Predictions of a model fitted to DFT for real and hypothetical materials.

When an As atom occupying a S lattice site in Mg2CdSeS2 (space group Cmc21) is calculated with an ML model of the study of a defect (r²SCAN+rVV10, against HSE06's band edges) (remark: further charges may be stable), the ΔH_f of the defect at E_F = E_VBM + E_g/2 in its most favorable growth limit is 1.46 eV.
We ran ML-r2SCAN meta-GGA on a neutral S vacancy in Zn3P2S8 (space group I-4m2) (S-rich) and found that its E_form is 1.55 eV.